Estimates for ideal, clean interfaces

Calculations on BaI2(100) on a BeSe(100) substrate with ML-estimated r²SCAN+rVV10 yield an interfacial work of separation of 0.7 J/m2.
With ML-estimated r²SCAN+rVV10, we obtain for Mo2B(001) on a HfMo2(100) substrate an interfacial work of separation of 5.7 J/m2.